amorphous Co84B8Nb8 by ML-r²SCAN (remark: a learned potential made the glass) -> formation energy relative to the pure elements 0.08 eV atom⁻¹
a-Si₂₂.₈Al₇B₇O₅₆.₂N₆.₉ by ML-r2SCAN+rVV10 (remark: a learned potential made the glass) -> formation energy relative to the pure elements -2.67 eV atom⁻¹